Within ML-r²SCAN, Y$_2$Zn$_4$ThO$_4$S$_5$ (P$\bar{4}$m2, tetragonal) is found to have an ε$_{elec}$ from r2SCAN of 5.42.
Within ML-r²SCAN, C12H22N4 (P-1) is found to have an orientation-averaged linear expansion coefficient α(300 K) of 27.0 10⁻⁶/K.
amorphous Sn67Zn16In10Nb7 oxide was studied in ML-r2SCAN+rVV10 (remark: a learned potential made the glass), where its Young's modulus equals 120 GPa.
Within ML-r2SCAN+rVV10, Pm-3m ZrRu(100) on I4/mmm Ca4As2O(001) (remark: this method failed a lab check) is found to have a work of separation W$_{sep}$ of 1.90 J m⁻².
Within ML-r²SCAN, La$_4$Zn$_3$SiNi$_6$Ir$_{18}$ (I2$_1$2$_1$2$_1$, orthorhombic) is found to have an estimated band-gap energy of 0.00 eV.
HoAgGe$_4$Se$_5$S (P2$_1$, monoclinic) was studied in ML-vdW-DF-cx (remark: 4f levels left out), where its estimated band-gap energy equals 0.90 eV.
Within ML-r²SCAN, a Nb$_3$Pt/BP(110) Schottky junction is found to have an interface energy per unit area of 1.36 J m⁻².
Within ML-r2SCAN+rVV10 with HSE06 band edges, ML phosphorene/ZrSiS (remark: this method failed a lab check) is found to have an n-type SBH of 0.85 eV.
O$_{i}$ in AgZnVO$_4$ (P2$_1$/c, monoclinic) was studied in ML-HSE06 (remark: further charges may be stable), where its acceptor ionization energy (0/-1) equals 1.67 eV.
BaSi$_6$ON$_8$ (Imm2, orthorhombic) was studied in ML-r²SCAN (remark: without LO-TO splitting), where its highest-frequency Γ mode without LO–TO splitting equals 1161 cm⁻¹.
The (010) surface of CoP (Pbca) was studied in an ML model of the study of adsorption in HSE06+D4 (starting from r2SCAN's structures), where its adsorption energy ΔE_H calculated with HSE06+D4 equals -0.46 eV.
Within ML-r2SCAN+rVV10 with HSE06 band edges, monolayer GaS on ZrC(100) (remark: this method failed a lab check) is found to have an n-type SBH of 0.35 eV.
Al on Ca's site in Ca12ScAl7P2N14 (C2/c) was studied in ML-HSE06 (remark: further charges may be stable), where its (+1/0) CTL above the VBM equals 2.33 eV.
V$_6$Cu$_6$Se$_7$O$_{14}$ (Fd$\bar{3}$m, cubic) was studied in ML-r2SCAN+U, where its m$_h$* equals 2.72 m_e.
Within ML-r²SCAN, Au$_2$SnP$_2$ (Cmcm, orthorhombic) is found to have a ρ(300 K) of 23.4 μΩ-cm.
Within ML-r²SCAN, non-crystalline Fe$_{56}$Co$_3$B$_{18}$P$_{23}$ (at.%) (remark: a learned potential made the glass) is found to have a density ρ of 6.55 g/cc.